Estimated by a model fitted to DFT

formula; symmetry; system; method; remark; result
4H-SiC; P63mc; Ni_Si substitutional defect paired with F at a site normally held by C at nearest-neighbour distance; ML-HSE06; shallow levels aren't counted; ε(0/-1) − E_V 2.19 eV
monoclinic HfO2; -; F interstitial paired with the N_i defect at nearest-neighbour distance; ML-estimated HSE06; shallow levels aren't counted; transition level below conduction band (+3/+2) 5.31 eV
alpha-Al2O3; -; one K atom in place of a host Al atom in the first coordination shell of Sr at a site normally held by Al; estimated HSE06; -; binding energy (Fermi level at the valence band's top) 0.64 eV
m-ZrO2; -; one Ti atom in place of a host Zr atom paired with the S-on-O substitution at nearest-neighbour distance; ML-predicted HSE06; -; binding energy (Fermi level at the host's own trapped hole's level) 0.69 eV